Machine-learning estimates, not calculations

hexagonal Ti2GaC(0001)/TiSi2(001) [Fddd] interface | ML-r2SCAN+rVV10 | W_sep 4.3 J/m²
CsCl-type YbIn(100)/cubic BeS(110) interface | ML-r2SCAN+rVV10 (remark: this method failed a lab check: work of separation) | W_sep 1 J/m²